Estimates, from a fitted model

Sr3Ge2Rh2 exhibits an ML-estimated mean atomic volume of 25.2 Å³.